Estimated by a model fitted to DFT

quartz-type GeO2, I_O substitutional defect with substitutional N on the O site as its nearest neighbour / surrogate HSE06 / binding energy at E_F = mid-gap: 0.59 eV
α-Al2O3, Mg substituting for Al and an interstitial Li atom side by side / ML-HSE06 / neutral binding energy: 7.96 eV
zinc-blende GaP, 1NN complex of a single Cl atom replacing P with an extra Mn atom between lattice sites / estimated HSE06 / complex binding energy, Cl_P(0) + Mn_i(0) → Cl_P–Mn_i(0): 0.76 eV
hexagonal La2O3 [P-3m1], first-neighbour pair formed by Br occupying one O site and Sr at a site normally held by La / estimated HSE06 / binding energy (positive if they attract) (between neutral defects): 4.8 eV
orthorhombic Si₂N₂O [Cmc2₁], pair made of vanadium at an interstitial site and a Te-for-N substitution / ML-predicted HSE06 / association energy for (Te_N-vanadiumᵢ)⁺ from Te_N⁺ + vanadiumᵢ⁰ (isolated defects minus complex): 0.82 eV
4H-SiC [P63mc], magnesium at a silicon site paired with silicon in place of one carbon atom / estimated HSE06 / binding energy of the pair in charge state -1: 0.72 eV
C-type Y2O3, one F atom in an interstitial position immediately neighbouring Ga on the Y sublattice / ML-HSE06 / defect-pair binding energy for Ga_Y(+1) + F_i(0) → Ga_Y–F_i(+1): 0.88 eV
diamond-cubic Ge [Fd-3m], substitutional In on the Ge site directly beside the Ni_i defect / ML-predicted HSE06 / binding energy (positive if they attract) (In_Ge(-1) + Ni_i(0) → In_Ge–Ni_i(-1)): 0.08 eV
zinc-blende GaAs, Br on As's site next to Mo on Ga's site / ML-predicted HSE06 / association energy for Br_As(+2) + Mo_Ga(+1) → Br_As–Mo_Ga(+3): -0.23 eV
bixbyite In2O3 [Ia-3], Al replacing an In atom paired with an Y_In substitution / ML-predicted HSE06 / Fermi-level-dependent binding energy at the conduction band's bottom: 0.05 eV
beta-Ga2O3, one Cr atom in an interstitial position with one F atom in place of a host O atom as its nearest neighbour / estimated HSE06 / binding energy for E_F pinned at the host's own trapped hole's level: -1.11 eV
bulk 2H-MoS2, interstitial Co next to interstitial Li / surrogate HSE06 / binding energy (positive if they attract) (Co_i(+1) + Li_i(+1) → Co_i–Li_i(+2)): -0.35 eV
tetragonal SrTiO3, K_Sr-Te_O pair / surrogate HSE06 / binding energy with the Fermi level at the host's own trapped hole's level: 0.35 eV
hafnon (HfSiO4), Ta on the Si site paired with a missing Hf atom / ML-predicted HSE06 / fixed-charge binding energy for Ta_Si(+1) + v_Hf(+1) → Ta_Si–v_Hf(+2): 0.76 eV
crystalline InGaZnO4, with Ga and Zn ordered in rows, substitutional phosphorus on the indium sublattice next to zinc on the gallium site / surrogate HSE06 / binding energy of the neutral pair: 2.78 eV
rutile TiO2, substitutional Ge on the Ti site and a single Lu atom replacing Ti on neighbouring sites / ML-estimated HSE06 / binding energy for Ge_Ti(0) + Lu_Ti(+1) → Ge_Ti–Lu_Ti(+1): 0.17 eV